Hf2Ga–AlGaSb2 (001) interface / ML-r2SCAN / interface energy per unit area: 0.57 J m⁻²
rhombohedral calcium nitride fluoride (Ca2NF) (space group R-3m, No. 166), (10-17) slab / ML-r2SCAN / VBM depth below vacuum: 2.85 eV
trigonal ordered Cd0.25Mg0.75O (space group P3m1, No. 156) / ML-HSE06 / predicted bandgap: 2.84 eV
interface of InAlP (In content 6.25%) with Al0.8125Ga0.1875As0.6875Sb0.3125, pseudomorphic on Ge(110) / ML-HSE06 + SOC (remark: this method failed a lab check) / CBM of Al0.8125Ga0.1875As0.6875Sb0.3125 relative to In0.0625Al0.9375P: 0.14 eV
cubic MgAu (100) on a tetragonal MgF2 (100) substrate / ML-r2SCAN+rVV10 with HSE06 band edges (remark: this method failed a lab check) / ΦBn: 1.96 eV
hexagonal barium cadmium tantalate (Ba3CdTa2O9) (space group P6_3/m, No. 176), (10-14) slab / ML-r2SCAN / VBM depth below vacuum: 5.59 eV
monoclinic Y3Cu2Ga4 (space group C2/m, No. 12) / ML-r2SCAN / unscreened plasma frequency: 3.51 eV
tetragonal Mn2Rh9Ir (space group P4/mmm, No. 123) / ML-PBEsol / compression modulus: 272 GPa
tetragonal Ti3Nb2AuPd (space group I4mm, No. 107), (001) slab / ML-r2SCAN / surface formation energy: 1.76 J m⁻²
cubic ordered Ga0.875Al0.125As (space group F-43m, No. 216), Co at the Ga position (Co_Ga), under the most favorable growth conditions for the defect / ML-r2SCAN with HSE06 band edges (remark: further charges may be stable) / defect formation enthalpy with the Fermi energy at midgap: 0.87 eV
YTh3Sc3SnGe8 (space group Cmcm) / ML-r2SCAN / predicted bandgap: 0.00 eV
Au2Al2OS3 (space group P2/c), F on S's site, in the growth that favours it most / ML-r2SCAN with HSE06 band edges (remark: further charges may be stable) / defect formation enthalpy with the Fermi energy at midgap: 2.21 eV